Surrogate-model predictions

With ML-estimated r2SCAN+rVV10, we obtain for monoclinic ScNbO4 (110)/monoclinic ZrS3 (001) a work of separation per unit area of 0.38 J m-2. With ML-estimated r2SCAN+rVV10, we obtain for cubic BaNbO3 (100)/hexagonal PtSn (10-10) a work of separation per unit area of 1.33 J m-2. Calculations on Fm-3m ZrO2(110) on F-43m AlAs(110) with ML-estimated r2SCAN+rVV10 yield a work of separation per unit area of 1.29 J m-2. With ML-estimated r2SCAN+rVV10, we obtain for hexagonal La (0001)/rhombohedral AlF3 (0001) (remark: this method failed a lab check: work of separation) a work of separation per unit area of 1.68 J m-2. Calculations on orthorhombic BaCu2Se2 (100)/rhombohedral RbLuSe2 (0001) with ML-estimated r2SCAN+rVV10 yield a work of separation per unit area of 0.45 J m-2. Calculations on orthorhombic LaYO3 (110)/rhombohedral InF3 (01-12) with ML-estimated r2SCAN+rVV10 yield a work of separation per unit area of 1.81 J m-2. With ML-estimated r2SCAN+rVV10, we obtain for P6/mmm YSi2(10-10) on Pm-3m SmRh(100) a work of separation per unit area of 3.96 J m-2. Calculations on monoclinic NbAs2 (001)/hexagonal ZrB2 (0001) with ML-estimated r2SCAN+rVV10 yield a work of separation per unit area of 3.89 J m-2. With ML-estimated r2SCAN+rVV10, we obtain for δ-Ni2Si (001)/cubic CsCl (110) (remark: this method failed a lab check: work of separation) a work of separation per unit area of 0.61 J m-2. Calculations on L12 Ni3Si (111)/orthorhombic Hf3AlN (010) with ML-estimated r2SCAN+rVV10 yield a work of separation per unit area of 4.54 J m-2. With ML-estimated r2SCAN+rVV10, we obtain for bcc Mo (110)/cubic Si (111) (remark: this method failed a lab check: work of separation) a work of separation per unit area of 3.82 J m-2. With ML-estimated r2SCAN+rVV10, we obtain for hexagonal AlB2 (0001)/TiSi2 (010) (Cmcm) a work of separation per unit area of 3.53 J m-2. Calculations on cubic Co2MnSi (110)/trigonal Si3N4 (10-10) with ML-estimated r2SCAN+rVV10 (remark: this method failed a lab check: work of separation) yield a work of separation per unit area of 2.21 J m-2. Calculations on hexagonal Co (0001)/cubic PbS (110) with ML-estimated r2SCAN+rVV10 (remark: this method failed a lab check: work of separation) yield a work of separation per unit area of 1.67 J m-2. Calculations on Tl(0001) on SnO2(100) (rutile structure) with ML-estimated r2SCAN+rVV10 (remark: this method failed a lab check: a work of adhesion's change between two substrates) yield an interface separation energy of 0.81 J m-2. Calculations on Fm-3m InTe(111) on I-4 Ni3P(110) with ML-estimated r2SCAN+rVV10 yield a work of separation per unit area of 1.54 J m-2. With ML-estimated r2SCAN+rVV10, we obtain for fcc Al (111)/orthorhombic SrCaSi (100) (remark: this method failed a lab check: work of separation) a work of separation per unit area of 1.09 J m-2. Calculations on hexagonal TaB2 (0001)/cubic Nb3Pt (110) with ML-estimated r2SCAN+rVV10 yield a work of separation per unit area of 5.95 J m-2. With ML-estimated r2SCAN+rVV10, we obtain for I41/amd TiO2(101) on C2/c YNbO4(010) a work of separation per unit area of 0.64 J m-2. With ML-estimated r2SCAN+rVV10, we obtain for cubic Mo3Ga (111)/rhombohedral TlErS2 (0001) (remark: this method failed a lab check: work of separation) a work of separation per unit area of 1.49 J m-2. Calculations on Co2Si-structured Ni2Si (210) covered by Rh (111) with ML-estimated r2SCAN+rVV10 (remark: this method has passed no lab check, and failed one on pairs that react) yield an interface separation energy of 4.42 J m-2. Calculations on ε-Cu15Si4 (110)/cubic Na2S (110) with ML-estimated r2SCAN+rVV10 (remark: this method failed a lab check: work of separation) yield a work of separation per unit area of 1.35 J m-2. Calculations on CsCl-type SmRh (111)/cubic BaMoO3 (111) with ML-estimated r2SCAN+rVV10 yield a work of separation per unit area of 3.25 J m-2. With ML-estimated r2SCAN+rVV10, we obtain for L21 Co2FeAl (110)/hexagonal Zn (0001) a work of separation per unit area of 2.49 J m-2. Calculations on Pm-3m TbMg(100) on Im-3m Na(100) with ML-estimated r2SCAN+rVV10 yield a work of separation per unit area of 0.9 J m-2. With ML-estimated r2SCAN+rVV10, we obtain for WC-type MoP (10-11)/CsCl-type TmTl (110) a work of separation per unit area of 2.95 J m-2. Calculations on cubic Fe3O4 (111)/hexagonal Cd (0001) with ML-estimated r2SCAN+rVV10 yield a work of separation per unit area of 1.43 J m-2. With ML-estimated r2SCAN+rVV10, we obtain for WC-type MoP (0001)/body-centered tetragonal In (101) a work of separation per unit area of 3.72 J m-2. Calculations on cubic TaC (100)/orthorhombic K2PtS2 (001) with ML-estimated r2SCAN+rVV10 (remark: this method failed a lab check: work of separation) yield a work of separation per unit area of 0.42 J m-2. With ML-estimated r2SCAN+rVV10, we obtain for hexagonal TiB2 (10-11)/antiperovskite Ti3InN (100) a work of separation per unit area of 3.84 J m-2. Calculations on tetragonal Cu2HgSiTe4 (110)/cubic Na2Se (110) with ML-estimated r2SCAN+rVV10 yield a work of separation per unit area of 0.74 J m-2. Calculations on cubic YMg (100)/tetragonal SrMoO4 (001) with ML-estimated r2SCAN+rVV10 (remark: this method failed a lab check: work of separation) yield a work of separation per unit area of 3.17 J m-2.